Estimates, from a fitted model

For each compound: ML-estimated formation enthalpy [eV/atom]; ML-estimated thermal conductivity [W/m·K]; ML-estimated elastic modulus [GPa]; ML-estimated maximum zone-centre phonon frequency [cm⁻¹]; ML-estimated bulk modulus [GPa]
Cs2KLaTlBr7 is -1.91 0.30 16 179 13
V7Br16 is -1.23 2.0 30 269 19
scandium(III) selenide (Sc2Se3) is -1.91 2.9 80 284 56
Mg3As is -0.45 15 72 276 45
LiAl6 is -0.07 120 80 362 65
KNb3BrF19 is -2.82 0.9 24 771 14
cesium pertechnetate (CsTcO4) is -1.78 1.5 19 936 17
LaGaAs2 is -1.00 2.3 90 243 75
HfCu2S2O10 is -1.83 2.5 90 1263 63
O6H4N2 is -0.55 1.8 20 3219 13
YbZn11 is -0.22 33 130 251 80
tin sesquioxide (Sn2O3) is -1.73 6.1 68 709 33
InLu is -0.52 29 64 130 62
YN2 is -1.10 14 220 1256 160
K2Zn29 is -0.09 39 110 232 65
barium nitride (Ba3N2) is -0.67 1.1 36 439 37
NaTbF4 is -3.99 4.1 90 420 78
Sc8Se3 is -1.04 4.7 110 274 73
K4Ti5O12 is -3.01 3.1 120 869 90
EuMnSe3 is -1.34 1.1 60 230 55
TaRu3 is -0.22 45 360 202 280
Ni2WBr5 is -0.60 2.0 27 292 18
Tc3Cl7 is -0.77 2.2 24 397 17
Ge2S3 is -0.42 3.0 34 425 20